Machine-learning estimates for known or invented materials

Formula, Symmetry, Functional, Remark, Result
F1 H17 O2 S19, P-1, ML-r2SCAN with spin–orbit coupling, -, conduction band spin-splitting energy 0 meV
glassy Te94Zr6, -, ML-r2SCAN+rVV10, a learned potential made the glass, mean bond length 2.84 Å
Mg1 Na1 O6 Te1 Y1, P21/m, ML-r²SCAN, -, r2SCAN E_g w/o SOC 3.8 eV
Ca1 Co1 Ge2, Cmcm, ML-r²SCAN, -, zero-point vibrational energy 31 meV/atom
Au(001)–LaAlO3(10−10) interface, -, ML-r2SCAN+rVV10, this method failed a lab check, work of adhesion (capped at twice the metal surface energy) 0.8 J/m²
Cd2 Ge1 O4, Pnma, ML-r2SCAN shifted to the HSE06 gap, -, estimated optical absorption onset relative to E_g 0.61 eV
Mo6 Nb1 Ta1, Amm2, ML-r²SCAN, -, 400–700 nm absorption cross section per volume of a sphere in water in the small-particle limit 10 μm²/μm³
As7 Cu4 Mn28 P1 Se40, P3m1, ML-r²SCAN, -, density 5.2 g/cc
Ag1 Ca3 Ga3 Pd8 Sc9, P-1, ML-r²SCAN, -, Im ε_inter at ħω = 0.75 eV 49
ScNiSb2, P4/nmm, ML-r²SCAN, -, daylight transmittance of a 10 nm film 27 %
Nd1 O12 P4 Rb1, C2/c, ML-r2SCAN shifted to the HSE06 gap, -, ideal solar cell efficiency for a 0.5 μm thick absorber with direct absorption only 0 %
Ni3 O8 V2, P-1, ML-r²SCAN, -, estimated lowest direct bandgap including spin-orbit interaction 1.8 eV